Machine-learning estimates, not calculations

At the estimated r2SCAN+rVV10 level, the Zr₃Al₃C₅(0001)/RhSi(111) interface shows a work per unit area to separate the interface into two free surfaces of 3.5 J/m². According to estimated r2SCAN+rVV10, Pbcn V2C(110) on Fm-3m Yb(100) has a work per unit area to separate the interface into two free surfaces of 2.5 J/m².